These calculated values have been blurred a little, so none is exact

- polar orthorhombic HfO2, Zr substituting for Hf next to a vacancy on the Hf sublattice: approximate HSE06 (remark: Zr_Hf–v_Hf(0) has rearranged away from the named sites; the host may rearrange around Zr_Hf–v_Hf(0); Zr_Hf–v_Hf can rearrange into a lower defect; v_Hf(0) can rearrange into a lower defect; the host may rearrange around v_Hf(0); v_Hf can rearrange into a lower defect) binding energy (positive if they attract) (between neutral defects) 0.04 eV
- HfZrO4 (Pc), Sc on Hf's site next to Sr on Hf's site, an ordered alloy: approximate HSE06 (remark: the host may rearrange around Sc_Hf–Sr_Hf(+1); the host may rearrange around Sr_Hf(+1)) binding energy (positive if they attract) (Sc_Hf(0) + Sr_Hf(+1) → Sc_Hf–Sr_Hf(+1)) 0.3 eV
- α-GaN, Ca in place of one Ga atom next to an In atom occupying a Ga site: approximate HSE06 binding energy (positive if they attract) (between neutral defects) -0.17 eV
- rock-salt MgO, Li_Mg-N_O pair: approximate HSE06 binding energy with the Fermi level at the conduction band's bottom -1.01 eV
- bixbyite In2O3, Ti on In's site next to a vacancy of In: approximate HSE06 complex binding energy for total charge -2 1.48 eV
- InGaZnO4 (P2/m), interstitial O atom and a single Sn atom replacing Ga on neighbouring sites, an ordered alloy: approximate HSE06 (remark: Sn_Ga–O_i(+1) is lower with its parts further apart) Fermi-level-dependent binding energy at the valence band's top -0.88 eV
- diamond, boron substituting for carbon paired with substitutional nitrogen on the carbon sublattice: approximate HSE06 binding energy for B_C(-1) + N_C(0) → B_C–N_C(-1) 0.88 eV
- α-quartz SiO2, nearest-neighbor pair of Zr in place of one Si atom and Ga replacing a Si atom: approximate HSE06 defect-pair binding energy for Ga_Si(0) + Zr_Si(0) → Ga_Si–Zr_Si(0) 0.44 eV
- diamond cubic Si (Fd-3m), In_Si-Sn_Si complex: approximate HSE06 fixed-charge binding energy for In_Si(-1) + Sn_Si(0) → In_Si–Sn_Si(-1) -0.38 eV
- β-Ga2O3, Ca on Ga's site next to Hf on Ga's site: approximate HSE06 energy gain upon Ca_Ga(0) + Hf_Ga(+1) → Ca_Ga–Hf_Ga(+1) 0.16 eV
- hafnon (HfSiO4), B_Si-Si_Hf pair: approximate HSE06 complex binding energy for total charge -2 0.61 eV
- molybdenite (MoS2) (P63/mmc), Ta replacing a Mo atom next to interstitial H: approximate HSE06 binding energy (positive if they attract) (Fermi level at the conduction band's bottom) -0.15 eV
- 4H-SiC, gallium at a silicon site paired with germanium substituting for silicon: approximate HSE06 reaction energy gain for Ga_Si(-1) + Ge_Si(0) → Ga_Si–Ge_Si(-1) 0.41 eV
- bixbyite Y2O3, Ca on the Y sublattice immediately neighbouring the Hf_Y substitutional defect: approximate HSE06 binding energy (attraction positive) for Ca_Y(0) + Hf_Y(+1) → Ca_Y–Hf_Y(+1) 0.14 eV
- bixbyite Sc2O3, complex of substitutional N on the O site and the N_O substitutional defect at nearest-neighbour separation: approximate HSE06 Fermi-level-dependent binding energy at the conduction band's bottom -0.12 eV
- hexagonal La2O3 (P-3m1), F at a site normally held by O and a single Si atom replacing La side by side: approximate HSE06 (remark: a level of F_O(0) may be missing) charge-neutral pair binding energy 0.75 eV
- 2H-WS2 (P63/mmc), C substituting for S next to C replacing a S atom: approximate HSE06 binding energy of the -2 complex 0.68 eV
- α-Al2O3, Y on Al's site next to a vacancy of O: approximate HSE06 (remark: a lower state of Y_Al–v_O(+3) may be missing) pair binding energy (Y_Al(+1) + v_O(+2) → Y_Al–v_O(+3)) 0.93 eV
- alpha-SnO (P4/nmm), nearest-neighbor pair of K substituting for Sn and a K_Sn substitution: approximate HSE06 equilibrium binding energy at the valence band's top -0.52 eV
- h-BN, Be on the B sublattice with the B-on-N substitution as its nearest neighbour: approximate HSE06 energy released by the reaction B_N(0) + Be_B(-1) → B_N–Be_B(-1) -0.21 eV
- monoclinic ZrO2, F-on-O substitution as a nearest neighbour of Y at a site normally held by Zr: approximate HSE06 reaction energy gain for F_O(+1) + Y_Zr(-1) → F_O–Y_Zr(0) -0.05 eV
- zinc-blende GaAs, Mg_Ga-O_As complex: approximate HSE06 binding energy (Fermi level at the valence band's top) 1.36 eV
- β-Si3N4 (P63/m), Al_Si-Hf_Si complex: approximate HSE06 (remark: some electrons of Al_Si–Hf_Si(-2) may be the host's own) energy released by the reaction Al_Si(-1) + Hf_Si(-1) → Al_Si–Hf_Si(-2) -0.15 eV
- diamond-cubic Ge (Fd-3m), In on Ge's site next to Sb on Ge's site: approximate HSE06 binding energy (Fermi level at mid-gap) 0.42 eV